Learned estimates of DFT results for materials that may not exist

crystal	space group	method	remark	result
GaAs (110) grown on SrCuAs (101̄2)	-	ML-r²SCAN+rVV10 with HSE06 band edges	-	Ev(GaAs) - Ev(SrCuAs) -0.73 eV
HfIr₃	I4/mmm, no. 139	ML-PBEsol + spin-orbit coupling	-	ρ(300 K) 16.3 μΩ·cm
Ge-Te-Si-S glass (16 at.% Te, 15 at.% Si and 5 at.% S, balance Ge)	-	ML-r²SCAN with HSE06's shift	a learned potential made the glass; this method failed a lab check	predicted band gap energy by the Tauc method 0.52 eV
Ta (110)–orthorhombic perovskite-structured SrSnO₃ (001) interface	-	ML-r²SCAN+rVV10 with HSE06 band edges	-	n-type Schottky barrier -0.20 eV